Machine-learning estimates, not calculations

Crystal; Symmetry; System; Method; Remark; Result
BN; F-43m; Mg on B's site next to a vacancy of N; surrogate HSE06; -; binding energy (positive if they attract) (Mg_B(-1) + v_N(+1) → Mg_B–v_N(0)) 3.03 eV
wurtzite GaN; -; complex of Te at a N site and a Cr_i interstitial; ML-HSE06; shallow levels aren't counted; CBM-referenced depth of ε(+3/+2) 1.99 eV
cubic GaAs; -; nearest-neighbor pair of an extra, interstitial lithium atom and a tin atom occupying a gallium site; surrogate HSE06; -; energy released by the reaction Sn_Ga(+1) + Li_i(+1) → Sn_Ga–Li_i(+2) -0.32 eV
monoclinic HfO2; -; N in interstitial configuration in the +1 charge state; ML-predicted r2SCAN; -; kinetic barrier to long-range diffusion 2.3 eV
α-Al2O3; -; complex of a fluorine interstitial and an extra, interstitial potassium atom; ML-HSE06; -; association energy for F_i(0) + K_i(+1) → F_i–K_i(+1) 0.45 eV
β-Ga2O3; -; As substituting for Ga next to substitutional Be on the Ga site; ML-HSE06; -; pair binding energy at total charge -1 0.14 eV
zinc-blende GaP; F-43m; 1NN complex of the Se-on-P substitution with the Sc-on-Ga substitution; surrogate HSE06; -; reaction energy gain for Sc_Ga(0) + Se_P(+1) → Sc_Ga–Se_P(+1) 0.15 eV
anatase TiO2; I41/amd; substitutional B on the Ti sublattice next to Cl substituting for O; surrogate HSE06; -; binding energy (positive if they attract) (B_Ti(0) + Cl_O(+7) → B_Ti–Cl_O(+7)) 2.29 eV
AlN; -; Al-site Ta adjacent to a vanadium interstitial defect; surrogate HSE06 hybrid DFT; -; pairing energy (energy released on pairing) for Ta_Al^2+ + vanadium_i^+ -> (Ta_Al-vanadium_i)^3+ -0.62 eV
In2O3; Ia-3; +4 state of Cr interstitial, bixbyite; surrogate r2SCAN; -; activation energy for migration 1.5 eV
diamond-cubic Ge; -; substitutional N on the Ge site adjacent to substitutional Li on the Ge site; ML-estimated HSE06; -; charge-conserving binding energy for Li_Ge(-1) + N_Ge(+1) → Li_Ge–N_Ge(0) 1.92 eV
4H-SiC; P63mc; Ga_Si-N_i complex; ML-predicted HSE06; -; equilibrium binding energy at the valence band's top 1.15 eV